Neural-network predictions (not first-principles results).

We ran ML-r2SCAN meta-GGA on SiO2-Al2O3-Ta2O5 glass (molar ratio 71:18.7:10.3) (remark: a learned potential made the glass) and found that its formation energy is -2.95 eV per atom.

When Ca16PdSi7O32 (Cm) is calculated with ML-r2SCAN meta-GGA, the average electron effective mass is 14.2 mₑ.

When CaO-SiO2-B2O3 glass (molar ratio 47.8:43.5:8.7) is calculated with ML-r2SCAN meta-GGA (remark: a learned potential made the glass), the static relative permittivity ε_r is 8.1.

We ran ML-r2SCAN with HSE06's shift on In2O3-CaO glass (molar ratio 86.9:13.1) (remark: a learned potential made the glass; this method failed a lab check) and found that its estimated E_g (Tauc) is 2.02 eV.

When Co in dilute solid solution in Ge (I41/amd) is calculated with ML-r2SCAN meta-GGA, the heat of solution with respect to the pure elemental solute is 0.81 eV.

We ran ML-r2SCAN meta-GGA on Mg2CdTeSe2 (Pna21) and found that its high-frequency dielectric constant ε_∞ (r2SCAN) is 5.10.

We ran an ML model of a dielectric-dependent hybrid with spin–orbit coupling on the interface of K0.5Ag0.5Ta0.75Nb0.25O3 with K0.5Na0.5SbO3 grown on KTaO3(001) (remark: this method failed a lab check) and found that its VBO (K0.5Ag0.5Ta0.75Nb0.25O3 relative to K0.5Na0.5SbO3) is 0.59 eV.

We ran ML-r2SCAN meta-GGA on the Pt6Ag2P(110) surface (Fm-3m) and found that its WF is 5.07 eV.

We ran ML-r2SCAN meta-GGA on BaAgAl3 (I4mm) and found that its plasma energy ħω_p is 4.97 eV.

We ran ML-r2SCAN meta-GGA on Zr4AgAu (P4/mmm) and found that its plasma energy ħω_p is 3.43 eV.

We ran ML-r2SCAN with hybrid band edges on amorphous Sm0.7Mg0.3O1.35 on 4H-SiC (remark: a learned potential made the glass; this method failed a lab check; 4f levels left out) and found that its electron barrier height is -0.15 eV.

When Ba9GaB2Sb3N6 (Fmmm) is calculated with ML-r2SCAN+rVV10, the estimated electronic band gap is 0.65 eV.

We ran ML-r2SCAN meta-GGA on the MoRh5Pt6(112) surface (Immm) and found that its WF is 5.17 eV.

When Te42Si29S17In12 glass is calculated with ML-r2SCAN with HSE06's shift (remark: a learned potential made the glass; this method failed a lab check), the estimated E_g (Tauc) is 1.30 eV.

When K3BiPtBr7Cl3 (Imm2) is calculated with ML-r2SCAN+rVV10, the average electron effective mass is 0.66 mₑ.

We ran ML-r2SCAN and r2SCAN+rVV10 on CsTbMg10SiSe10S4 (P212121) and found that its static dielectric constant ε_0 is 8.5.

We ran ML-r2SCAN+rVV10 on LiTaSeO6 (R3) and found that its bulk modulus B_0 is 140 GPa.

When H24C16BrN3O5 (Pmm2) is calculated with ML-r2SCAN+rVV10 (remark: without LO-TO splitting), the maximum zone-center phonon frequency (no LO-TO splitting) is 3498 cm⁻¹.

We ran ML-r2SCAN meta-GGA on RhSn in contact with SiGe(110) and found that its interfacial energy γ is 0.37 J/m².

We ran ML-r2SCAN+rVV10 on amorphous Ga48S36Te16 (remark: a learned potential made the glass) and found that its Young's modulus of elasticity is 47.1 GPa.

When In0.75Ga0.25As/In0.125Ga0.875As0.75Sb0.25 on AlAs(001) is calculated with ML-HSE06 with spin–orbit coupling (remark: this method failed a lab check), the CBO (In0.125Ga0.875As0.75Sb0.25 relative to In0.75Ga0.25As) is 0.45 eV.

When LuGeTe3 (P-31m) is calculated with ML-r2SCAN and r2SCAN+rVV10, the electronic dielectric constant is 9.2.

When AlSb/In0.3125Al0.375Ga0.3125As0.6875Sb0.3125 on GaSb(001) is calculated with ML-HSE06 with spin–orbit coupling (remark: this method failed a lab check), the VBO (AlSb relative to In0.3125Al0.375Ga0.3125As0.6875Sb0.3125) is -0.02 eV.

When the BiWF6(11-20) surface (R-3) is calculated with ML-r2SCAN+U, the surface energy is 0.40 J/m².